Estimates, from a fitted model

For each compound: ML-estimated energy of formation [eV atom⁻¹]; ML-estimated shear modulus [GPa]; ML-estimated Debye temperature [K]; ML-estimated mean atomic volume [Å³]
CsOsF4 (I41/a): -2.20, 13, 180, 18.12
MgSeO4: -1.67, 46, 482, 12.03
Sr7H12I2: -0.86, 24, 297, 17.81
SrN2O4: -1.18, 14, 279, 13.93
Sr2H3F: -1.49, 30, 384, 15.23
K4TaPd2I8Br5: -1.04, 5.9, 112, 35.6
Ni3Sb2: -0.28, 51, 303, 15.44
Rb3MnSeCl3O15: -0.84, 10, 223, 16.52
Tl2Se3: -0.23, 9, 125, 28.1
KICl2O2: -1.02, 7.2, 163, 23.5
PrBi2: -0.80, 23, 156, 30.7
LiAlBr4: -1.54, 6.0, 148, 30.0
BiBr0.02Cl0.98Te: -0.56, 12, 149, 32.2
Mg3Os2Cl14: -1.27, 9, 188, 23.9
Mn5Sb3: -0.15, 23, 224, 19.33
S4NiMg: -0.72, 42, 413, 17.24
As1.6Sb0.4S3: -0.19, 13, 209, 23.4
Co3O2: -0.91, 55, 407, 10.08
Nb3Co1.005S5.25Se0.75: -1.12, 57, 345, 17.30
Ca3HoB18: -0.45, 90, 774, 10.52
La3Zr6N11: -1.80, 90, 493, 14.11
YO5: -1.55, 23, 354, 13.54
FeGe2Rh: -0.33, 67, 343, 13.99
Rb2TeO4: -1.64, 14, 224, 19.49
Cs2KLuCl6: -2.51, 10, 172, 33.5
Ag7AsO6: -0.53, 17, 200, 14.78
ZrIn: -0.44, 56, 309, 21.9
SbI5: -0.17, 5.2, 98.6, 44.0
CuFO3: -0.50, 19, 305, 12.02
GaSi: -0.01, 47, 387, 19.12
LiIO2F2: -1.52, 16, 256, 13.74
Hf4Cd: -0.09, 55, 242, 21.8